Approximate values: calculated results with some random noise added.

For Sc in place of Al or Ga at the interface of Al0.25Ga0.75As on GaAs(001) (1.56×10¹⁴ per cm²), the approximate HSE impurity segregation energy (interface minus bulk GaAs) is about -0.02 eV.
With the approximate HSE06 with spin–orbit coupling functional, the conduction band offset E_c(second layer) − E_c(first layer) for Al0.6875Ga0.3125Sb/AlAs0.125Sb0.875 on InAs(001) works out to -0.01 eV.
If you need the impurity segregation energy (interface minus bulk In0.25Ga0.75N) for Be in place of Ga or In at the interface of In0.25Ga0.75N on GaN(0001) (2.85×10¹⁴ per cm²), approximate HSE gives 0.1 eV.
This section concerns a complex of an interstitial H atom and C at the O position in HfZrO4 (Pc, an ordered alloy), whose pairing energy for (C_O-H_i)^{-3} from C_O^{-2} + H_i^{-1} (isolated defects minus complex) in approximate PBE0 is -0.3 eV.
Approximate r²SCAN | a complex of Sn at the In position and Mg at the In position in c-In2O3 | pairing energy for (Mg_In-Sn_In)^{0} from Mg_In^{-1} + Sn_In^{+1} (isolated defects minus complex) | about 0.36 eV
Applied to the Cu Σ3(112) grain boundary with S substituted at the loose site, approximate HSE06 (Ansatz, on a learned potential's structure, mesh ang: 32) gives the energy of segregation per defect as -0.05 eV.
The energy required to form a vacancy that approximate r²SCAN assigns to diffusion of Rh-site Mg via Rh vacancies in Rh (Fm-3m, fcc) is 1.57 eV.
Evaluating the conduction band offset E_c(film) − E_c(substrate) for PrOCl(001) (P4/nmm)/Ga2AsP(100) (P-4m2) [zincblende (110)] (remark: 4f levels left out) with approximate r²SCAN+rVV10 with HSE06 band edges gives about 1.94 eV.
Approximate HSE puts the segregation energy relative to bulk germanium for C in place of Ge or Si at the interface of Si0.5Ge0.5 on Ge(001) (1.55×10¹⁴ per cm²) (remark: the alloy is an ordered stand-in) at about -0.2 eV.
For an oxygen divacancy in InGaZnO4 (P2/m, an ordered alloy), the pairing energy for neutral defects (isolated defects minus complex) expected from approximate HSE is about -0.4 eV.
Approximate r²SCAN+rVV10 with HSE06 band edges | a bilayer with SnS2 on top of CdI2 | conduction band offset E_c(top layer) − E_c(bottom layer) | about -1.39 eV
If you need the metastable trap level E_t − E_v (-6/-5) for P on Si's site next to interstitial H in HfSiO4 (I41/amd) (remark: the host may rearrange around P_Si–H_i(-6); some electrons of P_Si–H_i(-6) may be the host's own; P_Si–H_i(-6) may not be converged), approximate HSE gives 6.19 eV.
Within the approximate r²SCAN approximation, the energy of segregation per defect for a Σ19(331) boundary in copper with sulfur replacing the host atom at the spacious site in a cell enlarged 2-fold takes the value -0.82 eV.
The approximate r²SCAN number for the impurity segregation energy (interface minus bulk In0.5Al0.5As) of sulfur substituted for arsenic or phosphorus at the interface between In0.5Al0.5As and the InP(001) substrate (1.43×10¹⁴ per cm²) is about -0.08 eV.
